Approximate values: calculated results with some random noise added.

Modelling diffusion of O-site N via O vacancies in monoclinic Al2O3 (C2/m, θ-phase, -1 charge state) (remark: At the highest saddle the closed shell isn't the lowest electronic state) with approximate HSE06, one finds that the top of the highest hop in which the guest moves is about 4.28 eV.
Approximate HSE06 | diffusion of O-site N via O vacancies in tetragonal SnO (P4/nmm, tetragonal, -1 charge state) (remark: In r2SCAN, at the highest saddle, a mostly filled level lies 0.15 eV above the host's conduction edge, so with that method's gap the defect may not hold this charge there) | top of the highest hop in which the guest moves | 2.11 eV
Next is diffusion of Ga-site Si via Ga vacancies in cubic GaP (F-43m, zinc-blende, -2 charge state), where approximate HSE06 puts the top of the highest hop in which the guest moves at about 3.29 eV.
The short answer is that the approximate r2SCAN top of the highest hop in which the guest moves for diffusion of Ta-site Ti via Ta vacancies in hexagonal TaN (P-6m2, WC-type) is about 2.08 eV.
For the top of the highest hop in which the guest moves of diffusion of As-site P via As vacancies in cubic BAs (F-43m, zinc-blende, -1 charge state, unpaired electrons: 2) (remark: In r2SCAN the search met a form with two or more host atoms on other elements' sites, 4.1 eV under the path's top), approximate HSE06 yields 6.13 eV.
Here the top of the highest hop in which the guest moves for diffusion of Au-site Ni via Au vacancies in cubic Au (Fm-3m, fcc) (remark: 2 of the search's elastic bands or relaxations gave no result, which could hide a lower path) is given by approximate r2SCAN as 1.05 eV.
The approximate HSE06 prediction for the top of the highest hop in which the guest moves of diffusion of In-site Fe via In vacancies in cubic InP (F-43m, zinc-blende, -3 charge state, unpaired electrons: 5) is about 1.3 eV.
The top of the highest hop in which the guest moves that approximate r2SCAN assigns to diffusion of Ti-site Cr via Ti vacancies in cubic TiN (Fm-3m, rock-salt) (remark: The lowest form has the vacancy as far from the guest as the definition allows, so they may repel, and be kept together only by the definition) is about 2.84 eV.
The approximate HSE06 value of the top of the highest hop in which the guest moves for diffusion of La-site B via La vacancies in trigonal La2O3 (P-3m1, hexagonal, -3 charge state) is about 1.9 eV.
In the case of diffusion of Al-site Ga via Al vacancies in monoclinic Al2O3 (C2/m, θ-phase, -3 charge state), the top of the highest hop in which the guest moves from approximate r2SCAN is about 2.64 eV.
Using approximate HSE06, we find that the top of the highest hop in which the guest moves for Sc migration by the vacancy mechanism in YOF (R-3m, rhombohedral, on Y's site, paired with a vacancy of Y, charge -3) is about 2.75 eV.
In the approximate r2SCAN description of diffusion of O-site S via O vacancies in rhombohedral Al2O3 (R-3c, corundum, neutral) (remark: At the highest saddle the closed shell isn't the lowest electronic state), the top of the highest hop in which the guest moves is 4.8 eV.
The approximate r2SCAN result for the top of the highest hop in which the guest moves of diffusion of Si-site Se via Si vacancies in cubic SiC (F-43m, 3C, neutral, unpaired electrons: 2) (remark: In r2SCAN the search met a form with two or more host atoms on other elements' sites, 1.6 eV under the path's top) is about 0.46 eV.
For Cl migration by the vacancy mechanism in MoS2 (P63/mmc, bulk 2H, on S's site, paired with a vacancy of S, charge +1) (remark: In r2SCAN, at the highest saddle, a mostly empty level lies below the host's valence edge, so the defect may not quite hold this charge there), the approximate r2SCAN top of the highest hop in which the guest moves is 2.88 eV.
We report the approximate r2SCAN top of the highest hop in which the guest moves for W migration by the vacancy mechanism in Ta (Im-3m, bcc, on Ta's site, paired with a vacancy of Ta) as about 1.71 eV.
At the approximate r2SCAN level, the top of the highest hop in which the guest moves for diffusion of N-site S via N vacancies in hexagonal AlN (P63mc, wurtzite, +2 charge state) (remark: The guest and the vacancy have formal charges of one sign, so they may repel, and be kept together only by the definition) is about 4.03 eV.
According to approximate r2SCAN, the top of the highest hop in which the guest moves for diffusion of Ti-site Co via Ti vacancies in cubic TiN (Fm-3m, rock-salt) (remark: The lowest form has the vacancy as far from the guest as the definition allows, so they may repel, and be kept together only by the definition) equals 1.51 eV.
In this work, the top of the highest hop in which the guest moves for diffusion of Ga-site Si via Ga vacancies in cubic GaAs (F-43m, zinc-blende, -2 charge state) at the approximate r2SCAN level is about 2.10 eV.
